compound & theory & remark & formation energy [eV/atom] \\
\hline
amorphous Bi59Si41 oxide & ML-r2SCAN+rVV10 & a learned potential made the glass & -2.1 \\